Neural-network predictions for real and hypothetical materials (not calculations)

| crystal | symmetry | system | method | impurity solution energy relative to its pure element [eV] |
|---|---|---|---|---|
| ruthenium (Ru) | P63/mmc | dilute limit of Ti doping | ML-DFT-r2SCAN | -1.1 |
| manganese (Mn) | P4132 | dilute limit of Au doping | ML-DFT-r2SCAN | -0.3 |